Estimates, from a fitted model

# ML-estimated bandgap [eV]; ML-estimated formation enthalpy [eV/atom]; ML-estimated highest Raman-active frequency [THz]; ML-estimated thermal expansion coefficient [10⁻⁶/K]; ML-estimated melting point [K]
Li2Mn(WO4)2 = 2.72 -2.3 27 12.7 1329
K2Rb6Mo3Au2Br26 = 1.74 -1.2 8.8 34.9 610
Al1.92Ga0.08O3 = 8.35 -3.4 24 6.5 2075
CsB1.01W0.99O6 = 3.51 -2.3 42 13.6 1195
LaSmO3 = 5.15 -3.8 17 10.2 2512
Cs0.98In0.02Br (Pm-3m) = 6.70 -2.1 2.3 47.6 896
CdSnSb2 = 0.09 -0.05 5.7 5.8 679
BaIn0.05Ga1.95GeS6 = 3.30 -1.2 13 10.6 1259